SnIrSe [Pbca]
functional: ML-optB86b-vdW
volume: 20.0 Å³ per atom